Properties predicted by machine learning for materials that may not exist.

We ran an ML model of the study of a defect (r²SCAN+rVV10, against HSE06's band edges) on the Pb_Bi defect in orthorhombic Bi₂Se₃ in Pnma (remark: further charges may be stable) and found that its defect's formation energy in mid-gap, under the growth that favours it is 0.28 eV.
We ran ML-r²SCAN+U on rhombohedral Fe₂Mo₃In₁₂ in R3̄ and found that its shear modulus is 38.4 GPa.
We ran ML-DFT-r2SCAN on Si2SnSe6 in I41/acd and found that its shear modulus is 12.3 GPa.
We ran ML-DFT-r2SCAN on orthorhombic NiLa₂Ge₆ in Cmce and found that its estimated band gap is 0.00 eV.
When orthorhombic BeAu₁₁Mg₄ in Pmc2₁ is calculated with ML-DFT-r2SCAN, the bulk modulus is 120 GPa.
We ran ML-r²SCAN with HSE06 band edges on the Cuᵢ defect in tetragonal SnIr₂Ti₂S in I4̄2d (in the growth environment that most promotes this defect) (remark: further charges may be stable) and found that its formation energy with Fermi level in mid gap is 1.63 eV.
When hexagonal Ti₄Cd₂N₃ in P6₃mc is calculated with ML-DFT-r2SCAN, the estimated band gap is 0.00 eV.
When Cl on S's site in RbPt2S3 in R-3m is calculated with ML-r²SCAN with HSE06 band edges (remark: further charges may be stable), the transition level above valence band (0/-1) is 1.85 eV.
When a GaAsSb (Sb fraction 0.6875)/In₀.₄₃₇₅Al₀.₅₆₂₅As₀.₅P₀.₅ heterostructure on a (001) Zn₀.₁₂₅Mg₀.₈₇₅Se substrate is calculated with ML-HSE06+SOC (remark: this method failed a lab check), the hole barrier from the first layer into the second is 1.07 eV.
When ScRh3 on ZnSe(001) is calculated with ML-r²SCAN with HSE06 band edges (remark: this method failed a lab check), the electron barrier is 0.81 eV.
When orthorhombic CoCr₂Ta₂Si in Amm2 is calculated with ML-DFT-r2SCAN, the plasma frequency is 2.03 eV.
When 1L-PdSe₂ in contact with Al(110) is calculated with ML-r²SCAN+rVV10, the unrelaxed work of separation is 1.99 J/m².
When monoclinic NpLi₂Cl₄ in C2/m is calculated with ML-r²SCAN+U, the mean electron effective mass is 4.6 m_e.
When rhombohedral Ti₄CH₅ in R3m is calculated with ML-DFT-r2SCAN, the formation energy is -0.61 eV/atom.
We ran ML-r²SCAN+rVV10 on monolayer PtSe2 on TiN(100) and found that its unrelaxed work of separation is 1.02 J/m².
We ran ML-DFT-r2SCAN on LiTaF6 in R-3 and found that its formation energy is -3.52 eV/atom.
We ran ML-DFT-r2SCAN on the (120) surface plane of tetragonal Ga₅Rh₃Ca₂ in P4/m and found that its adsorption energy of S by r2SCAN is -1.99 eV.
We ran ML-DFT-r2SCAN on Sr2NH in R-3m and found that its shear modulus is 30.5 GPa.
We ran an ML model of a learned potential on amorphous Ti56Ga24Ta20 oxide and found that its density is 5.01 g/cm³.
We ran ML-r²SCAN+rVV10 on amorphous In13Sn27Se60 (remark: a learned potential made the glass) and found that its formation energy is -0.37 eV/atom.
When orthorhombic GaZrMg in Cmc2₁ is calculated with ML-DFT-r2SCAN, the formation energy is -0.40 eV/atom.
When tetragonal Au₈Zn₈AlCa₂ in P4₂/mmc is calculated with ML-DFT-r2SCAN, the formation energy is -0.43 eV/atom.
When the V_Bi defect in orthorhombic Bi₂MgCa₂ in Cmc2₁ (in the growth environment that most promotes this defect) is calculated with ML-r²SCAN+rVV10 with HSE06 band edges (remark: further charges may be stable), the formation energy with Fermi level in mid gap is 1.57 eV.
When FeB₄/InP(001) is calculated with ML-r²SCAN with HSE06 band edges (remark: this method failed a lab check), the electron barrier is 0.30 eV.
When a KTaO₃/LaAl₀.₇₅Sc₀.₂₅O₃ heterostructure on a (001) Ca₀.₅Pb₀.₅SnO₃ substrate is calculated with an ML model of a dielectric-dependent hybrid+SOC (remark: this method failed a lab check), the hole barrier from the first layer into the second is -0.09 eV.
When MoS₂(0001) [R3m] covered by IrO₂(100) [P4₂/mnm] is calculated with ML-r²SCAN+rVV10 (remark: this method failed a lab check), the work of separation is 0.44 J/m².
When a dilute Pt impurity in rhombohedral Ni in R3̄m is calculated with ML-r²SCAN+rVV10, the heat of solution from its element is -0.06 eV.
When a dilute Si impurity in cubic Ir in Fm3̄m is calculated with ML-DFT-r2SCAN, the heat of solution from its element is -0.43 eV.
We ran ML-GW (G₀W₀@r²SCAN) on monoclinic As₂O₅ in C2 and found that its estimated band gap is 4.75 eV.
When tetragonal InMo₂V₅ in I4/mmm is calculated with ML-DFT-r2SCAN, the estimated band gap is 0.00 eV.
When the (112) surface plane of tetragonal TlLa in P4/mmm is calculated with ML-DFT-r2SCAN, the surface energy is 0.82 J/m2.
When S migration by the vacancy mechanism in BiSbS3 in P2/m (charge: -2, path: the easiest) is calculated with ML-r²SCAN+rVV10 on a learned potential's paths, the migration barrier is 0.82 eV.